Values estimated by a neural network (not simulated directly)

| Formula | Space group | Functional | Total (electronic + ionic) dielectric constant |
|---|---|---|---|
| HgMg3Te4 | P-4m2 | ML-r2SCAN and r2SCAN+rVV10 | 9.9 |
| Na2GdGa2Se2O3 | No. 2 | ML-r2SCAN and HSE06 | 11.3 |
| Pb3Bi2S6 | No. 166 | ML-r2SCAN+rVV10 | 121 |
| ThV4O12 | No. 60 | ML-PBEsol+U | 11.0 |
| K2Ba2Hf2NpTeO12 | No. 11 | ML-r²SCAN | 26.2 |
| Mg3BeGa8Te4P16 | No. 46 | ML-r²SCAN | 13.0 |
| CoMn(PO4)2 | No. 44 | ML-r2SCAN+U | 10.5 |
| Mg2ZnS3 | No. 44 | ML-r²SCAN | 7.0 |
| Rb2BeSiTe4 | I-4 | ML-r2SCAN and r2SCAN+rVV10 | 8.2 |
| YFeO3 | P63cm | ML-r2SCAN+U, with HSE06's ε∞ | 15.4 |
| CeScO3 | Pnma | ML-HSE06 | 28.1 |
| C10H13IO5S | P1 | ML-r²SCAN | 4.02 |
| DyAuS2 | No. 62 | ML-r²SCAN | 14.3 |
| Be2V(PO4)2 | No. 14 | ML-r2SCAN+U and HSE06 | 5.10 |
| LaCu2O4 | No. 47 | ML-PBEsol+U | 15.5 |
| BaBe2(PO4)2 | P-3 | ML-r2SCAN+D4 | 7.5 |
| Gd4N2SeS2 | No. 12 | ML-r2SCAN and HSE06 | 16.1 |
| ScPS4 | No. 82 | ML-r²SCAN | 7.4 |
| MgCd2Se2S | No. 44 | ML-r2SCAN and r2SCAN+rVV10 | 8.4 |
| Gd2Bi4O9 | I4/m | ML-r2SCAN, with HSE06's ε∞ | 25.3 |
| LiMg2(OH)2F3 | No. 156 | ML-r2SCAN and HSE06 | 6.33 |
| Na3PS3 | No. 198 | ML-r²SCAN | 9.4 |
| Na2Mo3Se4 | P-1 | ML-r2SCAN and HSE06 | 13.4 |
| CaTa2O3(PO4)2 | No. 15 | ML-r²SCAN | 16.3 |